All results below come from a machine-learned surrogate that estimates what the named method would give; none is a calculation or measurement. Some random noise has been added.

When a complex of Na at a site normally held by Ge and interstitial Nb at nearest-neighbour separation in SiGe, ordered as zinc blende (the real alloy is random) is treated with estimated HSE06, the defect-pair binding energy (all species neutral, positive for attraction) is about 2.6 eV.
The entry for a pair of adjacent defects in Ge comprising Re occupying one Ge site and a substitutional W atom records the estimated HSE06 neutral binding energy (referenced to the two isolated neutral defects, positive if pairing is favoured) as about 1.7 eV.
According to estimated HSE06, the defect-defect binding energy for the first-neighbour pair formed by Li on the Ge sublattice and the Mg-on-Ge substitution in germanium (remark: all defects neutral) equals 1.58 eV.
Our estimated HSE06 estimate of the total binding energy (neutral cluster relative to all its separate neutral parts, positive if bound) for a complex of one vacancy and three S and one Mg on adjoining lattice sites in Si is 9.6 eV.
The table lists the estimated HSE06 incremental interstitial binding energy for an extra Ta atom between lattice sites trapped by a single Se4V defect in Si (remark: all defects neutral) as 0.7 eV.
In this work, the binding energy (neutral pair relative to its separate neutral parts, positive if bound) for the first-neighbour pair formed by substitutional As on the Si site and the Be-on-Ge substitution in SiGe at the estimated HSE06 level is 1.7 eV.
The estimated HSE06 value of the interstitial detachment energy (cost of moving the added interstitial far from the cluster, all species neutral) for an extra Cr atom between lattice sites trapped by a dopant-vacancy complex of composition P3V in Ge (Fd-3m) is about 3.9 eV.
With exchange and correlation described by estimated HSE06, the total neutral-cluster binding energy for a dopant-vacancy complex of composition Be2B2V in Ge is 1.38 eV.
The table lists the estimated HSE06 pair dissociation energy (energy needed to split the neutral pair into isolated neutral defects) for the V_Ge defect paired with Ag at a site normally held by Ge at nearest-neighbour distance in SiGe, ordered as zinc blende (the real alloy is random) as 1.6 eV.
Checked the estimated HSE06 interstitial trapping energy for the complex formed when Pt at an interstitial site joins the vacancy-centred BeV cluster in Ge (remark: all defects neutral) and got 4.3 eV.
Estimated HSE06 puts the binding energy (cost of moving the two defects far apart, all species neutral) for one Fe atom in an interstitial position as a nearest neighbour of the H interstitial in SiGe at 1.77 eV.
In this work, the pair binding energy (neutral charge states, negative if unbound) for the Re_Si substitutional defect directly beside one Pd atom in an interstitial position in SiGe, ordered as zinc blende (the real alloy is random) at the estimated HSE06 level is about 1.6 eV.
Estimated HSE06 | one Ti atom in an interstitial position trapped at a vacancy in silicon (remark: all defects neutral) | binding energy | 2.74 eV
Next is the SB3V cluster in germanium, where estimated HSE06 puts the cluster binding energy (isolated neutral vacancy and dopants minus the neutral cluster) at about 2.3 eV.
Turning to a defect pair in Si (Fd-3m) with Pd at an interstitial site next to W on the Si sublattice, the estimated HSE06 neutral-state binding energy amounts to 2.7 eV.
The estimated HSE06 number for the sequential binding energy (energy with which the preformed neutral cluster holds one further neutral interstitial) of an extra Zr atom between lattice sites held at the P2V complex in Ge is 3.40 eV.
This section concerns the dopant-decorated vacancy SbB2V in Ge (Fd-3m), whose total complex binding energy (summed formation energies of the neutral constituents minus that of the neutral cluster) in estimated HSE06 is 1.6 eV.
